Estimates, from a fitted model

ML-estimated volume per atom [Å³/atom]:
Ba2SrGa2Cu4 is 25.2
As3GeK3Na2 is 28.4
Na2PtC4N4 is 18.12
Zn4Sn2Se9 is 25.4
C26H17F2CsO4 is 10.64
Ba2PbNi3O6 is 15.26
LiCsTe is 35.3
Rb2H6PdS5 is 19.23
K3Na4CrC3F22 is 14.17
Cu6H15Ba6S5N is 16.05
Rb4MgO3 is 22.0
MgH7C2Se3NO8 is 11.54
TaAl2TlO6 is 13.85
Ca2FeGe2O7 (P-42_1m) is 13.56
V2GeS4F2 is 17.76
Y2Zn2V3 is 18.88
Ta4Te9Cl4O is 27.3
Na2CuAs is 21.1
Mg2NaSbO3Cl2 is 17.48
TbP2Ru2 is 15.48
CsGa is 40.4
C5Cl3H8HgSeSn (P-1) is 15.08
Cs4Mn2P2O7F6 is 17.81
Al5Pd (I4/mcm) is 16.58